Surrogate-model predictions

When migration of the I interstitial in zinc-blende InP (+1 charge state) is calculated with estimated DFT-HSE06, the migration barrier is 1.14 eV.